Neural-network predictions for possibly hypothetical materials.

Formula & Space group & Method & Room-temperature resistivity [uOhm cm] \\
\hline
ScBi2In & Fm-3m & ML-r²SCAN & 42.9 \\